Surrogate-model predictions for real and hypothetical materials:

Crystal & Functional & Remark & Work of separation [J/m²] \\
\hline
Pt$_{2}$Ge$_{3}$(100) on a TiO$_{2}$(100) (P4$_{2}$/mnm) substrate & ML-r2SCAN+rVV10 & this method failed a lab check & 0.81 \\
P21/m HfSe3(001) on Fd-3m Ca2Ta2O7(100) & ML-r2SCAN+rVV10 & this method failed a lab check & 0.31 \\
Ta$_{2}$GaC(0001) on a cubic CuI(100) substrate, fit 4 & ML-r2SCAN+rVV10 & this method failed a lab check & 2.08 \\
I4/mmm Mn3Ga(001) on P4/nmm SmSF(001) & ML-r2SCAN+rVV10 & this method failed a lab check & 1.70 \\
Fddd TiSi2(010) on Pa-3 SrN2O6(111) & ML-r2SCAN+rVV10 & this method failed a lab check & 2.24 \\
KMgF$_{3}$(110) on a MgGeAs$_{2}$(100) substrate & ML-r2SCAN+rVV10 & this method failed a lab check & 0.71 \\
AgI(110) on a cubic PbTiO$_{3}$(100) substrate & ML-r2SCAN+rVV10 & this method failed a lab check & 0.36 \\
SrZnF$_{4}$(001) on a Ca$_{4}$Bi$_{2}$O(001) substrate & ML-r2SCAN+rVV10 & this method failed a lab check & 0.99 \\
Xe(100) on a GaP(100) substrate, fit 2 & ML-r2SCAN+rVV10 & this method failed a lab check & 0.16 \\
Ti$_{2}$InN(0001) on a TeO$_{2}$(101) substrate & ML-r2SCAN+rVV10 & this method failed a lab check & 5.45 \\
Rb$_{2}$S(111) on a SiC$_{2}$N$_{4}$(111) substrate & ML-r2SCAN+rVV10 & this method failed a lab check & 0.95 \\
NbAs$_{2}$(20$\bar{1}$) on a ScAl$_{3}$(100) substrate & ML-r2SCAN+rVV10 & this method failed a lab check & 2.29 \\
fcc Co(100) on a triclinic HfZrO$_{4}$(001) [baddeleyite (001)] substrate & ML-r2SCAN+rVV10 & this method failed a lab check & 1.70 \\
Ba$_{2}$Nb$_{5}$O$_{9}$(001) on a ZnSe$_{2}$(100) substrate & ML-r2SCAN+rVV10 & this method failed a lab check & 1.20 \\
AlF$_{3}$(01$\bar{1}$2) on a GeAsSe(001) substrate & ML-r2SCAN+rVV10 & this method failed a lab check & 0.21 \\
PtAs$_{2}$(100) on a ZnGeP$_{2}$(101) substrate & ML-r2SCAN+rVV10 & this method failed a lab check & 1.29 \\